(010) monoclinic CaGa2O4 surface; an ML model of the study of adsorption in HSE06+D4 (starting from r²SCAN's structures); adsorption energy of F by HSE06+D4 0.24 eV
(110) ErMo2Al4 surface (space group I4/mmm); ML-RPBE; adsorption energy of C by RPBE 1.58 eV